Output of a DFT surrogate for known or invented materials (not first-principles results)

A neutral Nd-site vacancy (V_Nd) in Nd2Rh3Al9 in Cmcm (Nd-rich limit) was studied in ML-r²SCAN, where its defect formation energy equals 3.64 eV.
Within ML-r2SCAN+rVV10, a neutral N-site vacancy (V_N) in ThZr6N3S5 in R3 (N-rich limit) is found to have a defect formation energy of 3.90 eV.
Within ML-r²SCAN, a neutral O-site vacancy (V_O) in GaNb3O9 in Pmc21 (O-rich limit) is found to have a defect formation energy of 4.41 eV.
A neutral Pd-site vacancy (V_Pd) in MgPd8Cu2 in C2/m (Pd-rich limit) was studied in ML-r²SCAN, where its defect formation energy equals 1.00 eV.